Surrogate-model predictions

Calculations on O on Hf's site next to a vacancy of Zr in Hf0.5Zr0.5O2 in hafnia's polar orthorhombic form, with Hf and Zr in alternate (001) planes with estimated HSE06 (remark: shallow levels aren't counted) yield an energy of the -4/-5 transition above the valence band top of 3.78 eV. With estimated HSE06, we obtain for substitutional Ta on the W site paired with substitutional Al on the W site at nearest-neighbour distance in 2H-WS2 (space group P63/mmc) (remark: shallow levels aren't counted) a charge transition level (-1/-2) below the conduction band minimum of 1.16 eV. With ML-HSE06, we obtain for a P atom occupying an As site beside a Nb_Ga substitution in zinc-blende GaAs a binding energy when E_F lies at mid-gap of 0.13 eV. Calculations on Al on C's site next to interstitial vanadium (V, which isn't a vacancy) in C (space group Fd-3m) with ML-HSE06 hybrid DFT yield an Eb (positive = bound) for neutral defects of 4.9 eV.